# Surrogate-model predictions for known or invented materials

Task: estimate the ML-HSE06 hybrid DFT result for a F_{O} center in orthorhombic barium carbonate (Pnma) (remark: further charges may be stable).
Answer: transition level above valence band (+1/0) 3.46 eV

Task: estimate the ML-r2SCAN with HSE06 band edges result for P on N's site in Ca3VN3 (Cmcm) (remark: further charges may be stable).
Answer: transition level above valence band (+1/0) 0.23 eV

Q: What does ML-HSE06 hybrid DFT give for a Mg_{Cu} center in tetragonal SrCuSeF (P4/nmm) (remark: further charges may be stable)?
A: The transition level above valence band (+1/0) is 2.39 eV.

Task: estimate the ML-r2SCAN+rVV10 with HSE06 band edges result for La on Ba's site in Ba2SeS (R-3m) (remark: further charges may be stable).
Answer: transition level above valence band (+1/0) 2.86 eV

Q: What does ML-r2SCAN with HSE06 band edges give for a Te_{i} center in tetragonal HfSiTe4 (I4_1/amd) (remark: further charges may be stable)?
A: The transition level above valence band (+1/0) is 0.33 eV.

Q: What does ML-r2SCAN with HSE06 band edges give for Mg on Ca's site in CaAl2O4 (I41/a) (remark: further charges may be stable)?
A: The transition level above valence band (+1/0) is 1.03 eV.

Task: estimate the ML-HSE06 hybrid DFT result for Se on Hg's site in HgZnSe2 (Cm) (remark: further charges may be stable).
Answer: transition level above valence band (+1/0) 0.25 eV

Q: What does ML-r2SCAN with HSE06 band edges give for a Sn_{S} center in orthorhombic AgPS (Pnma) (remark: further charges may be stable)?
A: The transition level above valence band (+1/0) is 0.26 eV.

Q: What does ML-DD-RSH-CAM give for a Co_{Mo} center in hexagonal WMoTe2Se2 (P-6m2) (remark: further charges may be stable)?
A: The transition level above valence band (+1/0) is 0.21 eV.

Q: What does ML-r2SCAN with HSE06 band edges give for a Mo_{As} center in tetragonal MgAs2 (I4_122) (remark: further charges may be stable)?
A: The transition level above valence band (+1/0) is 0.76 eV.

Q: What does ML-r2SCAN with HSE06 band edges give for a Se_{In} center in rhombohedral Sc3InSe6 (R3) (remark: further charges may be stable)?
A: The transition level above valence band (+1/0) is 0.66 eV.

Task: estimate the ML-HSE06 hybrid DFT result for a Br_{Se} center in triclinic TaV3Ag28Se24 (P1) (remark: further charges may be stable).
Answer: transition level above valence band (+1/0) 0.47 eV

Q: What does ML-DD-RSH-CAM give for an Y_{Ca} center in tetragonal CaAu2O4 (I4_1/a) (remark: further charges may be stable)?
A: The transition level above valence band (+1/0) is 3.47 eV.

Q: What does ML-HSE06 hybrid DFT give for a S_{N} center in monoclinic InAl3N4 (Cm) (remark: further charges may be stable)?
A: The transition level above valence band (+1/0) is 3.49 eV.

Task: estimate the ML-HSE06 hybrid DFT result for Mn on Y's site in BaY2Si2O7F2 (P-1) (remark: further charges may be stable).
Answer: transition level above valence band (+1/0) 1.01 eV

Q: What does ML-r2SCAN with HSE06 band edges give for Ce on La's site in La3CuTiS7 (P63) (remark: further charges may be stable)?
A: The transition level above valence band (+1/0) is 0.73 eV.

Task: estimate the ML-HSE06 hybrid DFT result for a Li_{Mg} center in orthorhombic Mg2InSbN4 (Pmn2_1) (remark: further charges may be stable).
Answer: transition level above valence band (+1/0) 0.16 eV

Q: What does ML-HSE06 hybrid DFT give for a Sb_{B} center in cubic B3AlSb4 (P-43m) (remark: further charges may be stable)?
A: The transition level above valence band (+1/0) is 0.87 eV.

Task: estimate the ML-HSE06 hybrid DFT result for an In_{Cu} center in tetragonal CuIn3As2S2 (P-4m2) (remark: further charges may be stable).
Answer: transition level above valence band (+1/0) 0.61 eV

Task: estimate the ML-HSE06 hybrid DFT result for a Vac_{F} center in orthorhombic scandium fluoride (Pnma) (remark: further charges may be stable).
Answer: transition level above valence band (+1/0) 7.52 eV

Task: estimate the ML-HSE06 hybrid DFT result for a Tb_{Ba} center in trigonal BaGaSnH (P3m1) (remark: further charges may be stable; 4f levels left out).
Answer: transition level above valence band (+1/0) 0.80 eV

Q: What does ML-r2SCAN with HSE06 band edges give for Se on As's site in As2O5 (C2/m) (remark: further charges may be stable)?
A: The transition level above valence band (+1/0) is 2.79 eV.

Task: estimate the ML-DD-RSH-CAM result for a H_{i} center in tetragonal Bi2OTe2 (P4/nmm) (remark: further charges may be stable).
Answer: transition level above valence band (+1/0) 0.61 eV

Q: What does ML-HSE06 hybrid DFT give for a C_{O} center in dolomite-type MgSn(BO3)2 (remark: further charges may be stable)?
A: The transition level above valence band (+1/0) is 3.04 eV.

Q: What does ML-r2SCAN with HSE06 band edges give for a N_{O} center in tetragonal Zr3TiO8 (I-42m) (remark: further charges may be stable)?
A: The transition level above valence band (+1/0) is 1.95 eV.

Task: estimate the ML-HSE06 hybrid DFT result for an O_{Cd} center in monoclinic CdZnO2 (Cm) (remark: further charges may be stable).
Answer: transition level above valence band (+1/0) 0.76 eV

Task: estimate the ML-r2SCAN+rVV10 with HSE06 band edges result for a Sm_{Hg} center in rhombohedral HgCdTeSe (R3m) (remark: further charges may be stable; 4f levels left out).
Answer: transition level above valence band (+1/0) 0.36 eV

Q: What does ML-HSE06 hybrid DFT give for a F_{Te} center in trigonal tellurium (P3_121) (remark: further charges may be stable)?
A: The transition level above valence band (+1/0) is 0.20 eV.

Task: estimate the ML-DD-RSH-CAM result for a Vac_{N} center in rhombohedral SrTa2N4 (R3m) (remark: further charges may be stable).
Answer: transition level above valence band (+1/0) 2.01 eV

Task: estimate the ML-DD-RSH-CAM result for a Ta_{Lu} center in monoclinic lutetium tantalate (C2/c) (remark: further charges may be stable).
Answer: transition level above valence band (+1/0) 5.82 eV

Task: estimate the ML-HSE06 hybrid DFT result for a Lu_{i} center in rhombohedral NaLuTe2 (R-3m) (remark: further charges may be stable).
Answer: transition level above valence band (+1/0) 1.84 eV

Task: estimate the ML-r2SCAN with HSE06 band edges result for S on N's site in C14H13NO3S (P-1) (remark: further charges may be stable).
Answer: transition level above valence band (+1/0) 1.16 eV